Machine-learning estimates, not calculations

surrogate DFT (r2SCAN) gives I migration by the vacancy mechanism in LiTaO3 [R3c] (rhombohedral, on O's site, paired with a vacancy of O, charge +3) a migration barrier of 2.78 eV.
ML-DFT (r2SCAN) predicts that Pd migration by the interstitial mechanism in Y2O3 [Ia-3] (bixbyite, charge +3) has a migration barrier of 1.67 eV.
surrogate DFT (r2SCAN) predicts that vacancy-assisted diffusion of substitutional As on Ti sites in C54 titanium disilicide [Fddd] has a migration barrier of 3.64 eV.
ML-predicted DFT (r2SCAN) predicts that interstitial vanadium diffusion in bixbyite scandium oxide [Ia-3] (net charge +5) has a migration barrier of 1.85 eV.
surrogate hybrid DFT (HSE06) predicts that interstitial C (C_{i}) diffusion in rutile germanium dioxide [P4_2/mnm] (net charge 0) has a migration barrier of 1.74 eV.
ML-DFT (r2SCAN) gives Be migration by the vacancy mechanism in HfO2 [Pca21] (polar orthorhombic, on Hf's site, paired with a vacancy of Hf, charge -6) a migration barrier of 1.87 eV.
ML-DFT (r2SCAN) gives interstitial Hf (Hf_{i}) diffusion in zincblende cadmium telluride [F-43m] (singly positive) a migration barrier of 1 eV.
estimated DFT (r2SCAN) predicts that vacancy-assisted diffusion of substitutional P on In sites in bixbyite indium oxide [Ia-3] (singly negative) has a migration barrier of 3.29 eV.
estimated hybrid DFT (HSE06) gives interstitial As (As_{i}) diffusion in zincblende zinc sulfide [F-43m] (singly positive) a migration barrier of 0.84 eV.
surrogate hybrid DFT (HSE06) predicts that Fe migration by the interstitial mechanism in C [Fd-3m] (diamond-cubic, charge +3) has a migration barrier of 2.15 eV.
estimated hybrid DFT (HSE06) predicts that vacancy-assisted diffusion of substitutional Re on Al sites in zincblende aluminum arsenide [F-43m] (singly positive) has a migration barrier of 2.4 eV.
ML-predicted hybrid DFT (HSE06) gives vacancy-assisted diffusion of substitutional Ni on Zr sites in tetragonal zirconia [P4_2/nmc] (doubly negative) a migration barrier of 3.21 eV.
ML-predicted hybrid DFT (HSE06) predicts that Zr migration by the interstitial mechanism in La2O3 [P-3m1] (hexagonal, charge +2) has a migration barrier of 1.56 eV.
ML-predicted DFT (r2SCAN) predicts that Be migration by the vacancy mechanism in NiSi [Pnma] (orthorhombic, on Ni's site, paired with a vacancy of Ni) has a migration barrier of 2.11 eV.
estimated DFT (r2SCAN) predicts that vacancy-assisted diffusion of substitutional La on Zn sites in wurtzite zinc oxide [P6_3mc] (singly negative) has a migration barrier of 1.66 eV.
ML-DFT (r2SCAN) gives Pd migration by the interstitial mechanism in ZnTe [F-43m] (zinc-blende, charge +2) a migration barrier of 0.67 eV.
ML-estimated DFT (r2SCAN) predicts that vacancy-assisted diffusion of substitutional Te on F sites in fluorite-type calcium fluoride [Fm-3m] (doubly negative) has a migration barrier of 3.21 eV.
ML-predicted hybrid DFT (HSE06) predicts that Cr migration by the interstitial mechanism in Si [Fd-3m] (diamond-cubic, charge +3) has a migration barrier of 1.26 eV.
surrogate DFT (r2SCAN) predicts that interstitial Sn (Sn_{i}) diffusion in bulk 2H-tungsten disulfide [P6_3/mmc] (net charge 0) has a migration barrier of 1.08 eV.
ML-hybrid DFT (HSE06) predicts that interstitial N (N_{i}) diffusion in rhombohedral lanthanum aluminate [R-3c] (triply negative) has a migration barrier of 1.76 eV.
ML-hybrid DFT (HSE06) gives interstitial Ta (Ta_{i}) diffusion in rhombohedral yttrium oxyfluoride [R-3m] (net charge 0) a migration barrier of 1.7 eV.
ML-estimated DFT (r2SCAN) predicts that vacancy-assisted diffusion of substitutional Pd on Nb sites in bcc niobium [Im-3m] has a migration barrier of 1.27 eV.
ML-predicted hybrid DFT (HSE06) gives interstitial Zn (Zn_{i}) diffusion in corundum alumina [R-3c] (net charge 0) a migration barrier of 1.45 eV.
ML-predicted hybrid DFT (HSE06) predicts that Ni migration by the interstitial mechanism in Cu2O [Pn-3m] (cuprite, charge +3) has a migration barrier of 0.66 eV.
ML-predicted DFT (r2SCAN) gives interstitial Mn (Mn_{i}) diffusion in diamond-cubic germanium [Fd-3m] (doubly positive) a migration barrier of 0.48 eV.
ML-predicted DFT (r2SCAN) predicts that interstitial Pd (Pd_{i}) diffusion in wurtzite beryllium oxide [P6_3mc] (net charge 0) has a migration barrier of 0.75 eV.
ML-estimated DFT (r2SCAN) predicts that interstitial Hf (Hf_{i}) diffusion in tetragonal tin monoxide [P4/nmm] (net charge +4) has a migration barrier of 1.21 eV.
surrogate DFT (r2SCAN) predicts that N migration by the interstitial mechanism in HfZrO4 [Pc] (ordered ferroelectric, charge -1) has a migration barrier of 0.89 eV.
ML-predicted DFT (r2SCAN) gives vacancy-assisted diffusion of substitutional K on Si sites in fluorite-type nickel disilicide [Fm-3m] a migration barrier of 2.06 eV.
ML-estimated hybrid DFT (HSE06) gives vacancy-assisted diffusion of substitutional In on Zn sites in zincblende zinc selenide [F-43m] (singly negative) a migration barrier of 1.55 eV.
ML-DFT (r2SCAN) predicts that La migration by the vacancy mechanism in SiC [F-43m] (3C, on C's site, paired with a vacancy of C, charge +3) has a migration barrier of 5.2 eV.
ML-DFT (r2SCAN) gives interstitial S (S_{i}) diffusion in zincblende indium phosphide [F-43m] (singly positive) a migration barrier of 1.14 eV.